Estimated by a model fitted to DFT

ML-estimated r2SCAN+rVV10 gives CdP2 (100) (Pna21) with an YSi2 (10-10) (P6/mmm) overlayer (remark: this method failed a lab check: work of separation) an interfacial work of separation of 0.75 J m-2.
ML-estimated r2SCAN+rVV10 predicts that Pt (111) (Fm-3m) with a VTc (111) (Pm-3m) overlayer has an interfacial work of separation of 5.24 J m-2.
ML-estimated r2SCAN+rVV10 predicts that Fm-3m TaC(100) on Pm-3m KZnF3(110) (remark: this method failed a lab check: work of separation) has an interfacial work of separation of 0.82 J m-2.
ML-estimated r2SCAN+rVV10 predicts that AlAs (111)B (F-43m) with an Ag (110) (Fm-3m) overlayer (remark: this method failed a lab check: work of separation) has an interfacial work of separation of 1.63 J m-2.